Machine-learning estimates, not calculations

estimated HSE06 predicts that Ta on Hf's site next to a vacancy of O in hafnon (HfSiO4) has a binding energy of the -2 complex of 1.39 eV.

ML-HSE06 gives In in place of one Hf atom next to a Hf atom at an interstitial site in HfZrO4 (Pc) (an ordered alloy) a binding energy associated with In_Hf(-1) + Hf_i(-2) → In_Hf–Hf_i(-3) of 0.39 eV.

estimated HSE06 predicts that an interstitial Mn atom complexed with an interstitial vanadium atom in α-quartz GeO<sub>2</sub> (remark: shallow levels aren't counted) has a trap level E<sub>t</sub> − E<sub>v</sub> (1+/0) of 4.26 eV.

ML-predicted HSE06 gives B substituting for Hf immediately neighbouring a single P atom replacing Hf in o-HfO2 (Pca21) a binding energy (positive if they attract) (between neutral defects) of 4.35 eV.

ML-predicted HSE06 predicts that As occupying one Si site with Co at an interstitial site as its nearest neighbour in diamond cubic Si (remark: shallow levels aren't counted) has a +2/+1 charge-state transition energy above the VBM of 0.66 eV.

surrogate HSE06 gives interstitial N directly beside B on the C sublattice in 4H-SiC (remark: shallow levels aren't counted) a (+1/0) level measured from the valence band maximum of 1.32 eV.

surrogate HSE06 predicts that I on O's site next to Re on Si's site in α-quartz SiO2 (remark: shallow levels aren't counted) has a ε(+2/+1) above the valence band maximum of 2.75 eV.

ML-predicted r2SCAN predicts that As_O + V_O complex, q = -1 in α-Al2O3 has a migration barrier of 4.67 eV.